Surrogate-model predictions

compound, functional, work of separation (WoS) [J m-2]
Ni₂Ge(100) [Pnma]/Mo₃Ga(110) [Pm-3n] interface, surrogate r²SCAN+rVV10, 4.16
Pm-3m KTaO3(110) on Pnma Sr3GeO(100), surrogate r²SCAN+rVV10, 1.16